Estimates from a network trained on simulations for materials that may not exist:

ML-r2SCAN run on Ag₆Ba₃Hg₆IrMg₁₃ (space group P4/mmm) finished: energy of formation = -0.28 eV per atom
an ML model of the study of a defect (r²SCAN, against HSE06's band edges) run on BaAl2O4 (space group P212121), interstitial Bi (remark: further charges may be stable) finished: defect's formation energy in mid-gap, under the growth that favours it = 3.02 eV
ML-r²SCAN+rVV10 run on H₃C₉Br₂OF₅ (space group Pm) finished: mean electron mass = 3.4 electron masses
ML-r²SCAN+rVV10 run on arsenene monolayer in contact with HfN (100) finished: unrelaxed work of separation = 1.71 J/m²